{"formula": "Fm-3m TbAs(100) on Fm-3m LaS(100)", "xc": "ML-r²SCAN+rVV10", "contact potential [eV]": 1.93}
{"formula": "NbS3", "sg": "P21/c", "xc": "ML-r²SCAN+rVV10", "effective mass of electrons along the crystallographic c axis [m₀]": 1.18}
{"formula": "Nb₂WPt₉", "sg": "#123", "xc": "ML-r2SCAN meta-GGA", "ε2 at 0.5 eV excluding the intraband (Drude) term": 58}
{"formula": "Ca₂Pd₄TiAs₃", "sg": "#147", "xc": "ML-r2SCAN meta-GGA", "remark": "probably metallic, and in good metals electrons carry most of the heat", "glass limit of κ_lat [W m-1 K-1]": 0.692}
{"formula": "Pm3̄m SrTiO₃(110) on top of Pnma Ca₂SiO₄(010)", "xc": "ML-r²SCAN+rVV10", "smallest cross-interface atomic separation [Å]": 2.07}
{"formula": "EuZrGe₃", "sg": "#107", "xc": "ML-r2SCAN meta-GGA", "modulus of elasticity in tension [GPa]": 107}
{"formula": "Rh3BiTe", "sg": "Pmc21", "xc": "ML-r2SCAN meta-GGA", "vl [km s⁻¹]": 3.93}
{"formula": "Sr2YZn2TaO8", "sg": "P4/mmm", "xc": "ML-r2SCAN meta-GGA", "hole effective mass in the ab plane [m₀]": 0.46}